Surrogate-model predictions

We ran estimated r2SCAN+rVV10 on MoC(10−10) covered by Ta(110) (remark: this method has passed no lab check, and failed one on pairs that react) and found that its work of separation is 6.3 J/m².

When Pn-3m Cu2O(110) on F-43m BP(110) is calculated with estimated r2SCAN+rVV10, the work of separation is 1.2 J/m².

We ran estimated r2SCAN+rVV10 on a cubic PbSe(110)/hexagonal Ba4Ta2O9(0001) stack and found that its work of separation is 0.7 J/m².

We ran estimated r2SCAN+rVV10 on a cubic ZrRh3(100)/orthorhombic HfTe5(010) stack and found that its work of separation is 1.7 J/m².